* CuZnZr2O6 (copper zinc zirconium oxide) [C2/c]: ML-hybrid DFT (HSE06) predicted band gap 3.48 eV